Approximate values from a learned model for known or invented materials (not calculations):

Q: What does ML-r2SCAN give for a K5(O2)Br3(110) slab (P4/mbm) (from the bulk band edges)?
A: The ionization energy is 3.09 eV.

Q: What does ML-r²SCAN with hybrid band edges give for a-La0.5Ti0.5O1.5N0.17 in contact with GaN (remark: a learned potential made the glass; this method failed a lab check)?
A: The CBO (barrier for electrons) is 1.19 eV.

Task: estimate the ML-r2SCAN result for a single ruthenium impurity atom in body-centered cubic Nb.
Answer: E_sol relative to the pure solute element -1.14 eV

Q: What does ML-r2SCAN give for a La2InSn(121) slab (Imma)?
A: The surface energy γ is 0.77 J/m².

Q: What does ML-r²SCAN with HSE06 band edges give for a germanium dopant on a tantalum site in GaTaO4 (P2/c) (remark: further charges may be stable)?
A: The (-/0) CTL above the VBM is 1.11 eV.

Task: estimate the ML-r2SCAN result for a neutral gold vacancy in K9DyTl4ZnAu15 (P-3m1) (gold-rich environment).
Answer: defect formation enthalpy ΔH_f 0.46 eV

Q: What does ML-r²SCAN+rVV10 give for C22H36N6MgO2Te4 (P-1)?
A: The hole effective mass is 5.2 m₀.

Task: estimate the ML-r²SCAN+rVV10 result for Cs2KSmCl6 (Fm-3m).
Answer: hole effective mass 3.02 m₀